Rough figures, taken from calculations and perturbed at random

1. ferroelectric orthorhombic HfO2, C on the O site next to La in place of one Hf atom: approximate HSE06 binding energy (positive if they attract) (C_O(+2) + La_Hf(-1) → C_O–La_Hf(+1)) 1.11 eV